Crystal, Functional, Remark, Interfacial cleavage energy [J/m^2]
Ir(001) coating on Ta2C(0001) (anti-CdI2 type), ML-r2SCAN+rVV10, this method failed a lab check, 6.6
Cd(0001) coating on MgF2(101) (rutile type), ML-r2SCAN+rVV10, this method failed a lab check, 0.4
Ti(0001) coating on NbSi2(11−21) (C40 type), ML-r2SCAN+rVV10, this method failed a lab check, 4.5
Ga(010) coating on W-terminated W2B(001) (CuAl2 type), ML-r2SCAN+rVV10, this method failed a lab check, 3.7
Fe(110) coating on RuSi(110) (caesium chloride type), ML-r2SCAN+rVV10, this method failed a lab check, 4.4
In(101) coating on Pd2Si(0001) (Fe2P type), ML-r2SCAN+rVV10, this method failed a lab check, 2.1
Al3Sc(111) coating on Ta-terminated TaN(0001) (tungsten carbide structure), ML-r2SCAN+rVV10, this method failed a lab check, 4.3
Cd(0001) coating on ScN(001) (rock salt type), ML-r2SCAN+rVV10, this method failed a lab check, 0.8